Hf₂SnO₆ in No. 136, 300 K / ML-DFT (r2SCAN) / isotopically pure κ_ph: 19.2 W m-1 K-1
Ca4La6Ga2Co3Mo3Pd2 in P4/mmm / ML-DFT (r2SCAN) / Drude plasma frequency: 2.18 eV
P21/c Sr2B2O5(100) on Cmce Ba2PdF6(100) / ML-r2SCAN+rVV10 (remark: this method failed a lab check) / interfacial work of separation: 1.01 J/m²
Fm-3m TiN(100) on Fm-3m KCl(100), fit 2 / ML-r2SCAN+rVV10 (remark: this method failed a lab check) / interfacial work of separation: 0.33 J/m²